Task: estimate the ML-r2SCAN result for YBi₂O₄I (P4/mmm).
Answer: effective mass of a hole (m*_h) 0.75 m0

Q: What does ML-r2SCAN+U give for SrIn₂CoO₅ (Amm2)?
A: The effective mass of a hole (m*_h) is 5.2 m0.

Q: What does ML-HSE06 with spin-orbit coupling where it matters, averaged at 300 K, over all directions give for Sr₂Mg₃As₂O₂ (I4/mmm)?
A: The HSE06 mean hole effective mass m_h* is 0.54 m0.

Q: What does ML-HSE06 with spin-orbit coupling where it matters, averaged at 300 K, over all directions give for C8H8CdN4S2 (C2/c)?
A: The HSE06 mean hole effective mass m_h* is 4.3 m0.

Task: estimate the ML-r2SCAN result for Tm₃ScS₆ (C2/m).
Answer: effective mass of a hole (m*_h) 0.72 m0

Task: estimate the ML-r2SCAN result for yttrium borate (C2/c).
Answer: effective mass of a hole (m*_h) 3.9 m0

Q: What does ML-r2SCAN+rVV10 give for silver selenide (Pn3̄m)?
A: The effective mass of a hole (m*_h) is 0.86 m0.

Task: estimate the ML-r2SCAN+U result for ZnCu₃Ni₆O₁₀ (Imm2).
Answer: effective mass of a hole (m*_h) 1.74 m0

Task: estimate the ML-r2SCAN+U result for orthorhombic bismuth chromite.
Answer: effective mass of a hole (m*_h) 2.05 m0

Task: estimate the ML-r2SCAN result for Ca2CdP2 (Cmc21).
Answer: effective mass of a hole (m*_h) 0.55 m0

Q: What does ML-r2SCAN+rVV10 give for MgSc₂O₄ (Pc)?
A: The effective mass of a hole (m*_h) is 3.18 m0.

Q: What does ML-r2SCAN give for gallium vanadate (C2/m)?
A: The effective mass of a hole (m*_h) is 3.5 m0.

Q: What does ML-r2SCAN+rVV10 give for Se₄F₆O₂N₂ (Pc)?
A: The effective mass of a hole (m*_h) is 3.7 m0.

Task: estimate the ML-r2SCAN+rVV10 result for CsAgScCl₅ (Fdd2).
Answer: effective mass of a hole (m*_h) 4.0 m0

Task: estimate the ML-r2SCAN result for BrClO5 (P-4).
Answer: effective mass of a hole (m*_h) 4.4 m0

Q: What does ML-r2SCAN+rVV10 give for Lu(OH)₂F (P2₁/m)?
A: The effective mass of a hole (m*_h) is 2.06 m0.